Estimates, from a fitted model

ML-estimated C_33 [GPa]:
Ba5C12S3F | 78
Ti2ZnGe2O9 | 240
sodium gold silicide NaAu2Si2 | 170
Ca5Sb3O12F | 210
K4AlBrO6 | 62
beryllium arsenide BeAs4 | 110
Mg0.029Hf0.0087Zr0.0203Al0.942N | 340
GaP0.7As0.3O4 | 110